None of the values below was calculated or measured; each is a machine-learned estimate of what the named method would yield. Some random noise has been added.

The incremental binding energy (separate cluster and interstitial minus the combined complex, all neutral) for one Fe atom in an interstitial position held at the dopant-decorated vacancy PV in diamond cubic Si (Fd-3m), according to ML-HSE06, is about 4.1 eV.
The entry for Li incorporated on the Ge sublattice adjacent to S incorporated on the Si sublattice (LiGe–SSi) in zinc-blende Si0.5Ge0.5 (F-43m, cubic, chemically ordered alloy) records the ML-HSE06 binding energy (> 0 is attractive) for neutral defects as about 3.55 eV.
The value we adopt for the ML-HSE06 binding energy of the added interstitial of the Hf_i defect attached to a complex of one vacancy and two In on adjoining lattice sites in Ge (remark: all defects neutral) is about 2.1 eV.
For germanium-site gold complexed with interstitial tantalum in zincblende Si0.5Ge0.5 (chemically ordered alloy), the binding energy (neutral defects, positive means attraction) at the ML-HSE06 level of theory is 1.7 eV.
The predicted binding energy Eb (neutral defects, energy cost of separating the pair) for the complex formed by substitutional Re on the Ge site and Ru at an interstitial site in zinc-blende Si0.5Ge0.5 (F-43m, No. 216, ordered alloy), using ML-HSE06, is 1.97 eV.
The ML-HSE06 result for the trapping energy (energy released when the neutral cluster binds one more neutral interstitial) of the complex formed when interstitial Zn joins the vacancy-centred In2V cluster in Ge is 2.9 eV.
The ML-HSE06 functional places the E$_{bind}$ (neutral defects, positive means attraction) for substitutional gallium neighboring substitutional copper in diamond-cubic Ge at 0.0 eV.
Estimated interstitial trapping energy for the complex formed when the Ti interstitial joins the N2V complex in Ge (remark: all defects neutral) (ML-HSE06): about 3.8 eV.
Within ML-HSE06, the binding energy E$_b$ (neutral defects, positive if bound) for a complex of substitutional Nb and substitutional Ta in diamond cubic silicon comes to about 2.6 eV.
Within the ML-HSE06 approximation, the complex binding energy (neutral defects, isolated defects minus complex) for cobalt on the germanium site complexed with interstitial silver in zincblende Si<sub>0.5</sub>Ge<sub>0.5</sub> (an ordered alloy) takes the value about 2.1 eV.
The value we adopt for the ML-HSE06 pair binding energy (neutral defects, positive = bound) of the Y-Hf pair (Y$_\text{Ge}$–Hf$_\text{i}$) in zinc-blende SiGe (#216, long-range-ordered alloy) is 2.8 eV.
The ML-HSE06 prediction for the interstitial trapping energy of a vacancy with four Ga on neighbouring lattice sites in diamond cubic Si (Fd-3m) with interstitial Cl attached (remark: all defects neutral) is about 5.7 eV.
